Estimated by a model fitted to DFT

Compound, Symmetry, Case, Theory, Remark, Result
wurtzite AlN, -, one Sn atom in place of a host Al atom directly beside the Be-on-Al substitution, surrogate HSE06, -, "complex binding energy, Be_Al(0) + Sn_Al(+1) → Be_Al–Sn_Al(+1) 0.14 eV"
alpha-Al2O3, -, Ta_Al-F_i pair, estimated HSE06, -, "complex binding energy, Ta_Al(+2) + F_i(0) → Ta_Al–F_i(+2) 0.28 eV"
rhombohedral LaAlO3, R-3c, C_O-V_Al complex, estimated HSE06, -, charge-conserving binding energy for C_O(0) + v_Al(-3) → C_O–v_Al(-3) 0.58 eV
HfO2, P21/c, "Re migration by the interstitial mechanism, monoclinic, charge +4", ML-estimated r2SCAN, -, migration energy 2.87 eV
beta-Ga2O3, -, nearest-neighbor pair of substitutional tin on the gallium sublattice and lanthanum substituting for gallium, ML-predicted HSE06, shallow levels aren't counted, thermodynamic charge transition level (+2/+1) from the valence band 0.32 eV
ZrO2, -, "Ta_Zr-V_Zr pair carrying total charge -3, tetragonal", ML-predicted HSE06, -, migration barrier 3.46 eV
rutile SnO2, -, complex of substitutional Be on the Sn sublattice and Li in place of one Sn atom, ML-predicted HSE06, shallow levels aren't counted, ε(-3/-4) above the valence band maximum 2.62 eV
diamond cubic Si, -, Sc on Si's site next to interstitial C, ML-estimated HSE06, shallow levels aren't counted, ε(+1/0) referenced to the valence band edge 0.26 eV
SiC, P63mc, "vacancy-mediated Sn_Si (V_Si partner) [+2], 4H", ML-estimated r2SCAN, -, energy barrier for diffusion (excluding formation) 5.81 eV
bixbyite In2O3, -, nitrogen atom occupying an oxygen site paired with a chlorine atom at an interstitial site, surrogate HSE06, shallow levels aren't counted, thermodynamic charge transition level (+3/+2) from the valence band 1.01 eV
low quartz (SiO2), -, first-neighbour pair formed by a single Be atom replacing Si and Nb on the Si sublattice, estimated HSE06, -, pair binding energy at total charge +1 0.97 eV
HfZrO4, -, "diffusing Fe interstitials with charge 0, ordered ferroelectric", ML-predicted r2SCAN, -, migration barrier 1.49 eV
diamond-cubic Ge, -, Li_i defect in the first coordination shell of F at an interstitial site, ML-estimated HSE06, -, defect-pair binding energy for F_i(-1) + Li_i(+1) → F_i–Li_i(0) 0.55 eV
Si3N4, P63/m, "vacancy-mediated P diffusion, β-phase, on N's site, paired with a vacancy of N, charge +3", ML-estimated r2SCAN, -, kinetic barrier to long-range diffusion 3.73 eV
zinc-blende BAs, -, Mg on the B site beside a Ca atom occupying a B site, ML-estimated HSE06, shallow levels aren't counted, energy of the 0/-1 transition above the valence band top 0.71 eV